According to ML-HSE06+SOC, the In0.25Ga0.75As0.625P0.375/SiGe (Ge content 25%) heterojunction on Si0.40625Ge0.59375(110) has a predicted energy gap of Si0.75Ge0.25 of 1.02 eV.
According to ML-HSE06+SOC, the CdS/ZnCdSe (Zn content 31.25%) heterojunction on InP(110) has a predicted energy gap of Zn0.3125Cd0.6875Se of 1.57 eV.
According to ML-HSE06+SOC, the ZnCdS (Zn content 50%)/Ge heterojunction on Al0.25Ga0.75P(001) has a predicted energy gap of Ge of 0.627 eV.
According to ML-HSE06+SOC, In0.75Ga0.25As0.5625P0.4375/In0.5625Al0.1875Ga0.25As0.8125P0.1875 on AlAs0.75Sb0.25(001) has a predicted energy gap of In0.5625Al0.1875Ga0.25As0.8125P0.1875 of 1.11 eV.
According to ML-HSE06+SOC, GaSb/In0.4375Al0.125Ga0.4375As0.75Sb0.25 on Zn0.625Cd0.375Se(001) has a predicted energy gap of In0.4375Al0.125Ga0.4375As0.75Sb0.25 of 0.640 eV.
According to ML-HSE06+SOC, the In0.0625Al0.8125Ga0.125N/GaN heterojunction on Mg0.1875Zn0.8125O(0001) has a predicted energy gap of GaN of 3.04 eV.
According to ML-HSE06+SOC, the InGaAs (In content 50%)/Al0.375Ga0.625As0.5625Sb0.4375 heterojunction on InP(110) has a predicted energy gap of Al0.375Ga0.625As0.5625Sb0.4375 of 1.18 eV.
According to ML-HSE06+SOC, the SiSn (Sn content 9.375%)/InGaP (In content 37.5%) heterojunction on Si(110) has a predicted energy gap of In0.375Ga0.625P of 1.33 eV.
According to ML-HSE06+SOC, the GaAsP (P content 6.25%)/AlP heterojunction on AlSb(110) has a predicted energy gap of AlP of 0.64 eV.
At the ML-HSE06+SOC level, the In0.3125Ga0.6875P0.875Sb0.125/CdS heterojunction on InP(001) shows a predicted energy gap of CdS of 2.06 eV.
At the ML-HSE06+SOC level, Al0.3125Ga0.6875As/In0.6875Al0.3125As on GaAs(001) shows a predicted energy gap of In0.6875Al0.3125As of 1.07 eV.
At the ML-HSE06+SOC level, Si/Si0.9375Ge0.0625 on Ge(110) shows a predicted energy gap of Si0.9375Ge0.0625 of 0.81 eV.
At the ML-HSE06+SOC level, the AlGaAs (Al content 12.5%)/AlAsP (P content 6.25%) heterojunction on GaAs(001) shows a predicted energy gap of AlAs0.9375P0.0625 of 1.98 eV.
At the ML-HSE06+SOC level, GaSb/Hg0.6875Mg0.3125S on In0.625Al0.375As(001) shows a predicted energy gap of Hg0.6875Mg0.3125S of 1.25 eV.
According to ML-HSE06+SOC, the HgZnSe (Hg content 37.5%)/GaAs heterojunction on InP(001) has a predicted energy gap of GaAs of 0.69 eV.
At the ML-HSE06+SOC level, the In0.75Al0.25P0.9375Sb0.0625/AlGaSb (Al content 43.75%) heterojunction on InAs(110) shows a predicted energy gap of Al0.4375Ga0.5625Sb of 1.03 eV.
According to ML-HSE06+SOC, the InGaAs (In content 56.25%)/InAsP (P content 50%) heterojunction on InP(001) has a predicted energy gap of InAs0.5P0.5 of 0.83 eV.
According to ML-HSE06+SOC, the Hg0.0625Cd0.125Mg0.8125S0.3125Te0.6875/ZnTe heterojunction on InAs0.75Sb0.25(001) has a predicted energy gap of ZnTe of 1.78 eV.
At the ML-HSE06+SOC level, the InGaP (In content 56.25%)/In0.25Al0.75As0.875Sb0.125 heterojunction on GaAs0.5Sb0.5(110) shows a predicted energy gap of In0.25Al0.75As0.875Sb0.125 of 1.62 eV.
At the ML-HSE06+SOC level, the InSb/CdS0.1875Se0.0625Te0.75 heterojunction on In0.9375Ga0.0625Sb(001) shows a predicted energy gap of CdS0.1875Se0.0625Te0.75 of 0.93 eV.
At the ML-HSE06+SOC level, the AlAsP (P content 62.5%)/AlGaP (Al content 31.25%) heterojunction on GaP(001) shows a predicted energy gap of Al0.3125Ga0.6875P of 2.23 eV.
At the ML-HSE06+SOC level, the InGaP (In content 56.25%)/Hg0.5Cd0.5S0.125Te0.875 heterojunction on CdTe(001) shows a predicted energy gap of Hg0.5Cd0.5S0.125Te0.875 of 0.304 eV.
At the ML-HSE06+SOC level, Zn0.5Mg0.5Se0.5Te0.5/Al0.0625Ga0.9375As0.0625Sb0.9375 on InP(001) shows a predicted energy gap of Al0.0625Ga0.9375As0.0625Sb0.9375 of 0.73 eV.
According to ML-HSE06+SOC, the AlGaP (Al content 12.5%)/GaAs heterojunction on GaAs(001) has a predicted energy gap of GaAs of 1.30 eV.
According to ML-HSE06+SOC, the Hg0.625Cd0.375S0.125Te0.875/InAlSb (In content 81.25%) heterojunction on InSb(110) has a predicted energy gap of In0.8125Al0.1875Sb of 0.286 eV.
According to ML-HSE06+SOC, the InP/InAlAs (In content 25%) heterojunction on AlAs0.875P0.125(001) has a predicted energy gap of In0.25Al0.75As of 1.76 eV.
At the ML-HSE06+SOC level, the In0.0625Al0.875Ga0.0625N/InAlN (In content 25%) heterojunction on AlN(0001) shows a predicted energy gap of In0.25Al0.75N of 3.38 eV.
According to ML-HSE06+SOC, the InGaAs (In content 56.25%)/In0.25Al0.6875Ga0.0625As heterojunction on GaSb(001) has a predicted energy gap of In0.25Al0.6875Ga0.0625As of 1.11 eV.
At the ML-HSE06+SOC level, GaSb/InP0.5Sb0.5 on AlSb(001) shows a predicted energy gap of InP0.5Sb0.5 of 0.465 eV.
According to ML-HSE06+SOC, the In0.125Al0.875As0.3125P0.6875/InGaP (In content 31.25%) heterojunction on In0.96Ga0.04P(001) has a predicted energy gap of In0.3125Ga0.6875P of 1.31 eV.
According to ML-HSE06+SOC, the Si/SnGe (Ge content 15.625%) heterojunction on Si(001) has a predicted energy gap of Sn0.84375Ge0.15625 of 0.145 eV.
At the ML-HSE06+SOC level, In0.375Ga0.625Sb/In0.0625Al0.9375Sb on AlAs0.375Sb0.625(110) shows a predicted energy gap of In0.0625Al0.9375Sb of 1.04 eV.